# Properties predicted by machine learning for known or invented materials

SnO(001)/InGaAs2(100) [zincblende (110)] interface, coincidence cell 3 by ML-r2SCAN+rVV10 with HSE06 band edges => valence-band edge of SnO above that of InGaAs2 0.13 eV
CaSc2O4(100)/Cs2HgO2(001) interface, coincidence cell 2 by ML-r2SCAN+rVV10 with HSE06 band edges => valence-band edge of CaSc2O4 above that of Cs2HgO2 0.28 eV
polar orthorhombic ZrO2(100)/Ag2ZnSiO4(010) interface by ML-r2SCAN+rVV10 with HSE06 band edges => valence-band edge of ZrO2 above that of Ag2ZnSiO4 -0.83 eV
P63mc ZnO(11-20) on Fm-3m SrTe(100) by ML-r2SCAN+rVV10 with HSE06 band edges => valence-band edge of ZnO above that of SrTe -1.83 eV
Mg2V2O7(001)/Sr2PdO3(001) interface by ML-r2SCAN+rVV10 with HSE06 band edges => valence-band edge of Mg2V2O7 above that of Sr2PdO3 -2.61 eV
MgI2(0001)/Ba3P4(100) interface by ML-r2SCAN+rVV10 with HSE06 band edges => valence-band edge of MgI2 above that of Ba3P4 -2.73 eV
P4/nmm BiOCl(001) on Pmc21 ScAlN2(010) [wurtzite (10-10)] by ML-r2SCAN+rVV10 with HSE06 band edges => valence-band edge of BiOCl above that of ScAlN2 -2.90 eV
ZnAs2(100)/RbH(110) interface by ML-r2SCAN+rVV10 with HSE06 band edges => valence-band edge of ZnAs2 above that of RbH 2.08 eV
PbS(100)/BaWO4(001) interface by ML-r2SCAN+rVV10 with HSE06 band edges => valence-band edge of PbS above that of BaWO4 3.77 eV
CaSb2O6(10-11)/CsH(100) interface, coincidence cell 4 by ML-r2SCAN+rVV10 with HSE06 band edges => valence-band edge of CaSb2O6 above that of CsH -3.11 eV
Mg2Ge(110)/CaAl4O7(11-1) interface by ML-r2SCAN+rVV10 with HSE06 band edges => valence-band edge of Mg2Ge above that of CaAl4O7 4.40 eV
t-ZrO2(100)/AgSbF6(110) interface by ML-r2SCAN+rVV10 with HSE06 band edges => valence-band edge of ZrO2 above that of AgSbF6 0.01 eV
Rb2Te(111)/MnS(100) interface by ML-r2SCAN+rVV10 with HSE06 band edges => valence-band edge of Rb2Te above that of MnS 0.21 eV
TiO2(112) [I41/amd]/Ge(111) interface by ML-r2SCAN+rVV10 with HSE06 band edges => valence-band edge of TiO2 above that of Ge -3.28 eV
PrNbO4(110)/CaCO3(0001) interface by ML-r2SCAN+rVV10 with HSE06 band edges (remark: 4f levels left out) => valence-band edge of PrNbO4 above that of CaCO3 0.34 eV
P-31m BaSb2O6(11-20) on F-43m GaAs(110) by ML-r2SCAN+rVV10 with HSE06 band edges => valence-band edge of BaSb2O6 above that of GaAs -3.71 eV